Machine-learning estimates for possibly hypothetical materials

Sn15Ga3V5La24C4 in P4/mmm
functional: ML-r2SCAN
states at the Fermi level: 0.43 per eV per atom

Ga10Mo2La in Cmcm
functional: ML-r2SCAN
Debye temperature: 375 K

SnNpBr6 in I-4m2
functional: ML-r²SCAN+rVV10
vibrational free energy (50 K): 15 meV/atom

Ca4NaSb3O12 in Im-3m
functional: ML-r2SCAN
volume: 13 Å³ per atom

PtAgMnFe in C2/c
functional: ML-r2SCAN
spin polarisation of current: 55 %

Li8Zn3Ag2 in Cmmm
functional: ML-r2SCAN
highest plasma frequency: 6.4 eV

C10H8Cl2HgN2S2 in C2/c
functional: ML-r²SCAN+rVV10
hole mass (along c): 2.8 m_e

AlLa3Se6 in Cmc2_1, at 300 K
functional: ML-r²SCAN+rVV10
four phonon percent of heat carrying phonons scattering: 5.6

Al3AgAs2Se2 in P-4m2
functional: ML-r²SCAN+rVV10 and r²SCAN
largest thickness coupling k2: 0.1 %

Al3MoSn4 in I4/mmm
functional: ML-r2SCAN
rms Fermi velocity: 5.3 ×10⁵ m/s

Na4As3 in Cmcm
functional: ML-r²SCAN+rVV10
Young's modulus: 44 GPa

LaP3 in I4/mmm
functional: ML-r2SCAN
volume: 22 Å³ per atom

VBr5 (vanadium(V) bromide) in Pnma
functional: ML-r²SCAN and r²SCAN+rVV10
refractive index: 2.6

Ta3Ge in Pm-3n
functional: ML-r2SCAN
remark: probably metallic, and in good metals electrons carry most of the heat
minimum lattice thermal conductivity: 0.70 W/(m K)

Pa2CrZnO8 in C2/m
functional: ML-r2SCAN
volume: 13 Å³ per atom

Hf4AuIn in P4/mmm
functional: ML-r2SCAN
Poisson ratio: 0.30